Machine-learning estimates, not calculations

formula  symmetry  system  method  result
SiC  P63mc  Si-site Na with an adjacent Si vacancy in the +1 charge state, 4H  estimated HSE06  migration enthalpy 5.2 eV
bixbyite In2O3  -  1NN complex of Na on the In sublattice with N at a site normally held by O  ML-HSE06  stabilization energy of the pair in N_O(+3) + Na_In(-2) → N_O–Na_In(+1) 3.39 eV
HfO2  Pca21  As_O-V_O pair in the -1 charge state, polar orthorhombic  ML-r2SCAN  activation energy for migration 3.05 eV